Predictions of a model fitted to DFT for possibly hypothetical materials (not calculations):

ML-r²SCAN+rVV10 run on melt-quenched amorphous GeAsTeSe (atomic ratio Ge:As:Te:Se = 36:21:36:7) (remark: a learned potential made the glass) finished: Young's modulus (Y) = 27.3 GPa
ML-r²SCAN+rVV10 run on melt-quenched amorphous Ge31Zn5.9O53.7N9.5 (remark: a learned potential made the glass) finished: Young's modulus (Y) = 67 GPa